Compound	Symmetry	System	Method	Remark	Result
Fe4Al5	I4/mmm	(110)-oriented surface	ML-r²SCAN	-	work function 4.6 eV
amorphous Ge30Ga10Si11Te49	-	-	ML-HSE06	a learned potential made the glass	estimated band gap excluding tail states 1.4 eV
LaBi2Al5S12	I4_1/acd	T/K = 300	ML-r²SCAN+rVV10	-	isotopically pure lattice thermal conductivity 1.1 W/m·K
β-Al0.5In0.25Ga1.25O3/β-(Al0.375Ga0.625)2O3 (substrate: β-Al1.5In0.25Ga0.25O3(001))	-	-	an ML model of a dielectric-dependent hybrid with spin–orbit coupling	this method failed a lab check	hole barrier from the first layer into the second layer 0.2 eV
Ac4Mg3O9	P2_1	-	ML-r²SCAN	-	estimated VBM–CBM gap 3.8 eV
LiCu3	Pm-3m	-	ML-r²SCAN	-	compression modulus 109 GPa
rubidium silicate	Cmc2_1	-	ML-HSE06	-	high-frequency dielectric constant 2.4
a-La-In-Ga-O (cation ratio La:In:Ga = 68:17:15)	-	-	ML-r²SCAN+rVV10	a learned potential made the glass	density (d) 6.2 g cm⁻³
amorphous indium silicon titanium aluminum oxide (Si/(In+Si+Ti+Al) = 0.2, Ti/(In+Si+Ti+Al) = 0.14, Al/(In+Si+Ti+Al) = 0.05)	-	-	ML-r²SCAN+rVV10	a learned potential made the glass	density (d) 5.4 g cm⁻³
SrNa2SiSe4	I222	-	ML-HSE06	-	high-frequency dielectric constant 4.7
AlN(10−10) (wurtzite structure) with a Ni(001) overlayer	-	-	ML-r²SCAN+rVV10 with HSE06 band edges	-	electron barrier height 3.2 eV
RbLi2Sb	Fm-3m	-	ML-r²SCAN+rVV10	-	estimated VBM–CBM gap 1.5 eV